Predictions of a model fitted to DFT for real and hypothetical materials.

orthorhombic Zr₉Al₂Ga₆Ge₄ (zirconium aluminum gallium germanide) (Amm2) by ML-r2SCAN meta-GGA -> predicted energy band gap 0.00 eV
single-layer MoSe₂ supported on TiS₂ by ML-r2SCAN+rVV10 -> work of adhesion W_adh for rigid separation 0.31 J/m^2